Properties predicted by machine learning (not simulated directly)

crystal	theory	remark	energy of formation (E<sub>form</sub>) [eV/atom]
Si<sub>20.7</sub>Al<sub>18.4</sub>O<sub>44.4</sub>N<sub>16.4</sub> glass	ML-r2SCAN	a learned potential made the glass	-2.43
gallium-silicon-tellurium-selenium glass (16 at.% Ga, 8 at.% Si, 10 at.% Te and 66 at.% Se)	ML-r2SCAN+D3	a learned potential made the glass	-0.28